Calculated results with some random noise added

* wurtzite GaN, nearest-neighbour pair of Ge on the Ga sublattice and a vacancy on the Ga sublattice: approximate HSE06 ε(0/-1) measured down from the conduction band edge 1.21 eV